Surrogate-model predictions

We ran estimated r²SCAN+rVV10 on an Y₄C₅(100)/Rh(111) stack and found that its work of separation is 2.52 J m⁻².